{"formula": "Ir3Ba7", "sg": "Im-3m, cubic", "xc": "ML-r2SCAN", "Drude plasma frequency [eV]": 2.24}